Learned estimates of DFT results for materials that may not exist (not simulated directly).

Compound, Method, Mass density (ρ) [g/cc]
amorphous Si40Ti36Y24 oxide, an ML model of a learned potential, 3.7